Output of a DFT surrogate (not calculations):

## film of CuI(110) (F-43m) on AlInAs2(112) (P-4m2) [zincblende (110)]
ML-r2SCAN+rVV10 results
remark: this method failed a lab check
ideal work of separation: 0.9 J m-2

## film of ZrO2(111) (Fm-3m) on ZnTe(110) (F-43m)
ML-r2SCAN+rVV10 results
remark: this method failed a lab check
ideal work of separation: 0.4 J m-2

## film of ZnTe(100) (F-43m) on InN(11-20) (P63mc)
ML-r2SCAN+rVV10 results
remark: this method failed a lab check
ideal work of separation: 1.3 J m-2

## P4/nmm LiOH(001) on I-42d CuAlTe2(110)
ML-r2SCAN+rVV10 results
remark: this method failed a lab check
ideal work of separation: 0.1 J m-2

## film of Ti2AlN(0001) (P63/mmc) on Gd2O3(110) (Ia-3)
ML-r2SCAN+rVV10 results
remark: this method failed a lab check
ideal work of separation: 1.9 J m-2

## film of LiF(100) (Fm-3m) on Rh2P(111) (Fm-3m)
ML-r2SCAN+rVV10 results
remark: this method failed a lab check
ideal work of separation: 0.5 J m-2

## Pm-3m VTc(110) on I41/amd ScVO4(101)
ML-r2SCAN+rVV10 results
remark: this method failed a lab check
ideal work of separation: 1.8 J m-2

## P-3m1 SrMg2Sb2(0001) on Fm-3m MgO(100)
ML-r2SCAN+rVV10 results
remark: this method failed a lab check
ideal work of separation: 0.6 J m-2

## R-3c AlF3(01-12) on P-6m2 WC(10-10)
ML-r2SCAN+rVV10 results
remark: this method failed a lab check
ideal work of separation: 0.5 J m-2

## film of ZrCl2(0001) (R3m) on CaSc2O4(001) (Pnma)
ML-r2SCAN+rVV10 results
remark: this method failed a lab check
ideal work of separation: 0.3 J m-2

## F-43m GaAs(110) on F-43m InAs(110)
ML-r2SCAN+rVV10 results
remark: this method failed a lab check
ideal work of separation: 1.1 J m-2

## film of LaZn(110) (Pm-3m) on Si(100) (Fd-3m)
ML-r2SCAN+rVV10 results
remark: this method failed a lab check
ideal work of separation: 2.5 J m-2

## film of BaTiSi3O9(0001) (P-6c2) on MgAl2O4(111) (Fd-3m), fit 3
ML-r2SCAN+rVV10 results
remark: this method failed a lab check
ideal work of separation: 3.7 J m-2

## film of Re(10-10) (P63/mmc) on C(110) (Fd-3m)
ML-r2SCAN+rVV10 results
remark: this method failed a lab check
ideal work of separation: 5.4 J m-2

## film of Al(100) (Fm-3m) on SrMg2As2(10-11) (P-3m1), fit 3
ML-r2SCAN+rVV10 results
remark: this method failed a lab check
ideal work of separation: 0.7 J m-2

## film of Au(111) (Fm-3m) on CaMoO4(101) (I41/a)
ML-r2SCAN+rVV10 results
remark: this method failed a lab check
ideal work of separation: 0.5 J m-2